Output of a DFT surrogate for real and hypothetical materials.

We ran ML-r²SCAN+rVV10 with HSE06 band edges on cubic SrO (100)/hexagonal MoSe2 (0001) and found that its valence band offset ΔEv (positive if lower in MoSe2) is -0.04 eV.

When RbSbSe2 [C2/c] is calculated with ML-rev-vdW-DF2, the formation enthalpy is -0.70 eV per atom.

We ran ML-r²SCAN+rVV10 with HSE06 band edges on monolayer PdS2 on Nb2CS2 (remark: this method failed a lab check) and found that its n-SBH is 1.51 eV.

When a SrRh2(114) slab [I4/mmm] is calculated with ML-r²SCAN, the electron work function is 2.98 eV.

We ran ML-r²SCAN+rVV10 on a BaCa2AlP3(311) slab [Cmce] and found that its valence band maximum below the vacuum level is 3.43 eV.

When a film of Sr3Ni on amorphous ZrO2, with 2 O/nm² at the interface is calculated with ML-r²SCAN (remark: a learned potential made the glass), the unrelaxed work of separation is 3.09 J/m².

We ran ML-r²SCAN+rVV10 with HSE06 band edges on Pnma YScO3(001) on Cmcm CsCuO(100), fit 3 and found that its valence band offset ΔEv (positive if lower in CsCuO) is -1.67 eV.

When CdRh2Se4 [Fd-3m] (temperature: 300) is calculated with ML-r²SCAN+rVV10, the isotopically pure average lattice thermal conductivity at 300 K (r2SCAN, BTE) is 10.1 W m⁻¹ K⁻¹.

When a NaTaO3/Ca0.5Ba0.5GeO3 heterostructure, strained to Sr0.5Pb0.5HfO3 (001) is calculated with an ML model of a dielectric-dependent hybrid+SOC (remark: this method failed a lab check), the conduction band offset ΔEc (positive if lower in NaTaO3) is -1.93 eV.

We ran an ML model of a dielectric-dependent hybrid+SOC on a β-Al0.5In0.25Ga1.25O3/β-Ga0.5Al1.5O3 heterostructure, strained to β-Al0.25Sc1.75O3 (−201) (remark: this method failed a lab check) and found that its conduction band offset ΔEc (positive if lower in β-Al0.5In0.25Ga1.25O3) is 1.05 eV.

When YAs2PS3 [Cc] is calculated with ML-r²SCAN, the static relative permittivity is 11.1.

We ran ML-r²SCAN on Ca2Zn7 [R-3m] and found that its plasma frequency ωp is 4.71 eV.

When the (100) surface of Al3AuH3 [Pm-3n] is calculated with ML-r²SCAN, the specific surface energy is 0.63 J/m².

When Sr6Cu14Si3Ag14 [P-1] is calculated with ML-r²SCAN, the plasma frequency ωp is 3.49 eV.

We ran ML-r²SCAN on the (010) surface of Pt3Co [Pmmn] and found that its electron work function is 5.30 eV.

When a neutral scandium vacancy defect (Vac_Sc) in Sc2CrCo3 [P63/mmc] (μ_Sc at the Sc-rich limit) is calculated with ML-r²SCAN, the formation energy E_f is 2.89 eV.